Estimated by a model fitted to DFT

formula & method & remark & interfacial work of separation [J/m^2] \\
\hline
Pm-3m Ni3Si(110) on Pnma BaBr2(100) & ML-r²SCAN+rVV10 & this method failed a lab check: work of separation & 1 \\